Estimates for ideal, clean interfaces

Crystal, Method, Remark, Work of separation [J/m²]
Pm3̄m SrTiO₃(110)/P3₁21 BeF₂(101̄1), ML-r2SCAN+rVV10, -, 1.21
P4/mmm PdHg(111)/P6₃/mcm Y₅Si₃(101̄0), ML-r2SCAN+rVV10, -, 3.32
Ca(001) on Nb2C(0001) (anti-CdI2 structure), ML-r2SCAN+rVV10, "this method has passed no lab check, and failed one on pairs that react", 2.23